A fitted model's guesses for materials that may not exist.

ML-r²SCAN+rVV10 predicts that RbTbSe₂ [R-3m] (remark: without LO-TO splitting) has a top zone-centre optical mode of 181 cm^-1.
ML-r2SCAN meta-GGA gives Sr dissolved in Co at 600 K a grain boundary segregation free energy of -2.00 eV.
ML-r2SCAN meta-GGA predicts that the (10-12) surface of V4GaAlO2 [P-6m2] has a surface energy per unit area of 1.62 J/m2.
ML-r2SCAN meta-GGA predicts that Na11Li3C3Br3Cl8 [P4/nmm] has a B0 of 26.1 GPa.